Crystal, Symmetry, Theory, Remark, Maximum zone-center phonon frequency (no LO-TO splitting) [cm⁻¹]
AcGaS2, P21/m, ML-HSEsol, without LO-TO splitting, 345
SrW4O12, Im-3m, ML-r2SCAN+U, without LO-TO splitting, 841